Learned estimates of DFT results

crystal & symmetry & system & theory & result \\
\hline
WZn2SrN4 & I-42m & temp. 300 K & ML-r2SCAN & lattice thermal conductivity without isotope scattering 6.9 W/(m·K) \\
CdBe2S3 & P63/mmc & - & ML-r²SCAN+rVV10 & isotopically pure average lattice thermal conductivity at room temperature (r2SCAN, BTE) 9.3 W/(m·K) \\